ML estimates for possibly hypothetical materials:

We ran ML-r2SCAN+U on Cu$_3$TiSi$_3$O$_{11}$ (space group R$\bar{3}$c, no. 167) and found that its bulk modulus is 140 GPa. We ran ML-r2SCAN+rVV10 on the interface between In(101) and Pt$_2$Si(112) (remark: this method failed a lab check) and found that its work of separation is 2.07 J/m². When monolayer ZrNCl on HfN(100) is calculated with ML-r2SCAN+rVV10, the unrelaxed work of separation is 1.50 J/m². When Ni$_2$W$_2$O$_9$ (space group Cmc2$_1$, no. 36) is calculated with ML-HSE06 hybrid DFT (remark: without LO-TO splitting), the highest zone-center phonon is 1045 cm-1. We ran ML-r2SCAN meta-GGA on the (100) surface of InRu2Zn (space group Fm-3m) and found that its work function is 4.19 eV. We ran ML-r2SCAN meta-GGA on Nb$_3$Si in contact with amorphous Al$_2$O$_3$ (remark: a learned potential made the glass; this method failed a lab check) and found that its effective work function is 3.92 eV. When largely disordered CaPb in contact with amorphous HfO$_2$, with 4.5 interfacial O atoms per nm² is calculated with ML-r2SCAN meta-GGA (remark: a learned potential made the glass; this method failed a lab check), the effective work function is 3.78 eV. We ran ML-r2SCAN meta-GGA on Si$_{25.1}$Y$_{7.9}$Ta$_{1.4}$O$_{65.6}$ glass (remark: a learned potential made the glass) and found that its formation energy is -3.10 eV/atom. When KTiClO$_6$ (space group P312, no. 149) is calculated with ML-r2SCAN+rVV10, the bulk modulus is 46.4 GPa. We ran ML-r2SCAN meta-GGA on MnPd$_4$Au$_3$ (space group I4/mmm, no. 139) and found that its plasma frequency is 5.21 eV. When Lu$_5$CdSc$_5$SiO$_{18}$ (space group Pc, no. 7) is calculated with ML-r2SCAN meta-GGA, the shear modulus is 74 GPa. We ran ML-r2SCAN with HSE06's shift on Nb$_{19.8}$Zr$_{15.6}$O$_{32.3}$N$_{32.3}$ glass (remark: a learned potential made the glass; this method failed a lab check) and found that its predicted Tauc gap is 2.89 eV. We ran an ML model of the study of adsorption in HSE06 (starting from r2SCAN+rVV10's structures) on the (011) surface of ZnGa$_2$Te$_2$Se$_2$ (space group Cccm, no. 66) and found that its adsorption energy of S by HSE06 is 0.29 eV. We ran ML-G0W0 with spin-orbit coupling on MgZnBeTe$_3$ (space group C222$_1$, no. 20) and found that its predicted band gap is 3.22 eV. We ran ML-r2SCAN and r2SCAN+rVV10 on Ba$_8$Te$_{12}$P$_5$Ir$_2$Br$_5$ (space group P4$_2$cm, no. 101) and found that its static dielectric constant is 13.8. We ran ML-r2SCAN meta-GGA on AlSCl (space group P4$_1$2$_1$2, no. 92) and found that its formation energy is -1.50 eV/atom.